These calculated values have been blurred a little, so none is exact

1. monoclinic HfO2, Mg on Hf's site next to S on O's site: approximate HSE06 (remark: Mg_Hf–S_O(+6) may not be converged; Mg_Hf–S_O(+4) may not be converged) energy of the +6/+4 transition above the valence band top 0.88 eV
2. 3C-SiC, O on C's site next to a vacancy of C: approximate HSE06 reaction energy gain for O_C(+1) + v_C(0) → O_C–v_C(+1) 1.97 eV